crystal & symmetry & system & method & remark & result \\
\hline
P$_{13}$Si$_{3}$ & No. 221 & (1 1 0)-oriented surface & ML-r2SCAN & - & energy of oxygen adsorption with the regularized-restored SCAN (r²SCAN) functional -0.68 eV \\
ZnS & P63mc & Gd on Zn's site & ML-r2SCAN with HSE06 band edges & further charges may be stable; 4f levels left out & (+1/0) charge transition level above the VBM 3.34 eV \\
Ca$_{4}$TeS$_{3}$ & No. 11 & Cl$_{\mathrm{S}}$ & ML-r2SCAN+rVV10 with HSE06 band edges & further charges may be stable & (0/−1) charge transition level above the VBM 2.61 eV \\
Hf$_{3}$Nb$_{3}$TeO$_{14}$ & No. 2 & (0 0 1)-oriented surface & ML-r2SCAN & - & surface energy 0.50 J/m² \\
a-SiO$_{2}$/a-HfO$_{2}$ heterostructure with a ternary oxide interlayer of 50 cation% Gd and 50 cation% Mo & - & - & ML-r2SCAN & a learned potential made the glass; this method failed a lab check; the HfO2 is largely crystalline & ΔVt -0.275 V \\
Ca$_{7}$SnGe$_{16}$O$_{40}$ & No. 5 & - & ML-DD-r2SCANH with spin-orbit coupling & - & predicted E$_{g}$ 4.31 eV \\
Ba$_{8}$Sr$_{7}$LaMg$_{8}$Ga$_{8}$ & No. 155 & - & ML-r2SCAN & - & plasma frequency ω$_{p}$ 1.41 eV \\
Y2Si5 & P1 & - & ML-r2SCAN & - & formation enthalpy -0.47 eV per atom \\